{"formula": "Si", "sg": "Cmcm", "case": "As on Si's site", "xc": "ML-HSE06", "remark": "further charges may be stable", "transition level above valence band (+1/0) [eV]": 1.0}
{"formula": "AgMg2GaS4", "sg": "I-42m", "case": "Cu on Mg's site", "xc": "ML-HSE06", "remark": "further charges may be stable", "transition level above valence band (+1/0) [eV]": 0.0}
{"formula": "GeMgSr", "sg": "No. 62", "case": "C substitutional on Ge (C_Ge)", "xc": "ML-r2SCAN with HSE06 band edges", "remark": "further charges may be stable", "transition level above valence band (+1/0) [eV]": 0.0}
{"formula": "strontium pyrovanadate", "sg": "No. 12", "case": "Mo substitutional on vanadium (Mo_V)", "xc": "ML-HSE06", "remark": "further charges may be stable", "transition level above valence band (+1/0) [eV]": 3.8}